## Ba4Ag2SnAl (R-3m)
ML-r²SCAN results
elastic constant (C12): 16 GPa

## Au$_{3}$Ni$_{2}$Y (P$\bar{3}$m1)
ML-r²SCAN results
elastic constant (C12): 116 GPa

## Pt2Au3Ga2 (C2/m)
ML-r²SCAN results
elastic constant (C12): 139 GPa

## SrRu3Ag7 (P42)
ML-r²SCAN results
elastic constant (C12): 76 GPa

## Rh$_{5}$NS$_{5}$ (I4$_{1}$22)
ML-r²SCAN results
elastic constant (C12): 101 GPa

## AuPd$_{2}$Ca$_{3}$ (P4/mmm)
ML-r²SCAN results
elastic constant (C12): 41 GPa

## PdLa$_{5}$ (Cmmm)
ML-r²SCAN results
elastic constant (C12): 21 GPa

## Ga$_{12}$Al$_{4}$Mg$_{3}$Hf$_{9}$Ge$_{36}$ (P4/mmm)
ML-r²SCAN results
elastic constant (C12): 58 GPa

## Ga$_{2}$MgSeS$_{6}$ (C2/c)
ML-r²SCAN results
elastic constant (C12): 35 GPa

## Y12TaSn3As3Se7 (P2/m)
ML-r2SCAN+rVV10 results
elastic constant (C12): 36 GPa

## CuTmGe (P6$_{3}$/mmc)
ML-r²SCAN results
elastic constant (C12): 72 GPa

## ordered Sr$_{0.5}$Ca$_{0.5}$Si$_{2}$ (I4$_{1}$/amd)
ML-r²SCAN results
elastic constant (C12): 35 GPa

## CuZn$_{2}$Mg$_{7}$Y (Fm$\bar{3}$m)
ML-r²SCAN results
elastic constant (C12): 33 GPa

## Bi$_{2}$OS$_{2}$ (P$\bar{1}$)
ML-r2SCAN+rVV10 results
elastic constant (C12): 21 GPa

## Ni$_{3}$Zr$_{2}$SbO$_{8}$ (P$\bar{1}$)
ML-r2SCAN+U results
elastic constant (C12): 98 GPa

## Ga$_{2}$Li$_{3}$Cl$_{9}$ (R$\bar{3}$c)
ML-r2SCAN+rVV10 results
elastic constant (C12): 16 GPa

## NiPrGe$_{2}$ (Cmcm)
ML-r²SCAN results
elastic constant (C12): 68 GPa

## Y$_{3}$GeSe$_{2}$ (Amm2)
ML-r²SCAN results
elastic constant (C12): 42 GPa

## IrMg (Pm$\bar{3}$m)
ML-r²SCAN results
elastic constant (C12): 124 GPa

## La2SiMg6 (P6/mmm)
ML-r²SCAN results
elastic constant (C12): 25 GPa

## VSmTeO$_{6}$ (Iba2)
ML-r2SCAN+U results
elastic constant (C12): 55 GPa

## Tc$_{2}$Tm (P6$_{3}$/mmc)
ML-r²SCAN results
elastic constant (C12): 176 GPa

## Ru$_{3}$VTi$_{4}$ (P$\bar{3}$1m)
ML-r²SCAN results
elastic constant (C12): 122 GPa

## Ca4Be3Si3O12Te (P-43n)
ML-r²SCAN results
elastic constant (C12): 76 GPa

## Ga$_{2}$V$_{7}$Sr$_{6}$Sb$_{7}$ (P4/nmm)
ML-r²SCAN results
elastic constant (C12): 31 GPa

## Y2MnZr2 (Immm)
ML-r²SCAN results
elastic constant (C12): 37 GPa

## ThLa$_{4}$N$_{5}$ (I4/m)
ML-r²SCAN results
elastic constant (C12): 86 GPa

## NiV5O10 (P1)
ML-r2SCAN+U results
elastic constant (C12): 139 GPa

## Cu$_{3}$Al$_{9}$Ba$_{4}$ (P$\bar{1}$)
ML-r²SCAN results
elastic constant (C12): 27 GPa

## La6AsSb3Se2 (Cm)
ML-r2SCAN+rVV10 results
elastic constant (C12): 25 GPa

## MgCa$_{2}$Si (P2$_{1}$/m)
ML-r²SCAN results
elastic constant (C12): 19 GPa

## Ga$_{3}$Ag$_{4}$La$_{2}$O (P$\bar{4}$m2)
ML-r²SCAN results
elastic constant (C12): 57 GPa